Estimates from a network trained on simulations for known or invented materials (not simulated directly)

Task: estimate the ML-HSE06+SOC result for CdTe/CdS on ZnTe(001) (remark: this method failed a lab check).
Answer: valence band offset of CdTe with respect to CdS 1.36 eV

Task: estimate the ML-HSE06+SOC result for the GaAs0.5625P0.1875Sb0.25/Si1−xGex (x = 0.78125) heterojunction, coherently strained to (001)-oriented Si (remark: this method failed a lab check).
Answer: valence band offset of GaAs0.5625P0.1875Sb0.25 with respect to Si0.21875Ge0.78125 -0.04 eV

Task: estimate the ML-HSE06+SOC result for the InxGa1−xAs (x = 0.25)/Al0.9375Ga0.0625As0.375Sb0.625 heterojunction, coherently strained to (110)-oriented GaSb (remark: this method failed a lab check).
Answer: valence band offset of In0.25Ga0.75As with respect to Al0.9375Ga0.0625As0.375Sb0.625 0.12 eV

Task: estimate the ML-HSE06+SOC result for the Ge/Si1−xGex (x = 0.84375) heterojunction, coherently strained to (110)-oriented Ge (remark: this method failed a lab check).
Answer: valence band offset of Ge with respect to Si0.15625Ge0.84375 0.11 eV